Estimates, from a fitted model

Columns: ML-estimated band gap [eV]; ML-estimated formation enthalpy [eV per atom]; ML-estimated microhardness [GPa]
VLuTe4 0.22 -0.76 1.78
SnTe0.536Se0.134I0.03S0.3 0.58 -0.37 0.89
Bi0.96Y0.04FeO3 2.28 -1.53 5.3
Ca0.2Sn0.8S 1.20 -0.85 1.20
Sn3SO6 3.07 -1.68 5.6
Ag2CoHf2Br14 2.40 -1.11 0.98
Pb0.8Sr0.2Se 0.69 -0.83 0.80
Co0.2Mg0.8Nb2O5.85N0.1 2.64 -2.85 8.5